Q: What does ML-DFT (r2SCAN) give for a dilute Ti solute in zinc in Im-3m?
A: The heat of solution from its element is -0.37 eV.

Q: What does ML-DFT (r2SCAN) give for a dilute Mo solute in copper in Fm-3m?
A: The heat of solution from its element is 2.04 eV.

Q: What does ML-DFT (r2SCAN) give for a dilute Ir solute in body-centered cubic niobium?
A: The heat of solution from its element is -1.84 eV.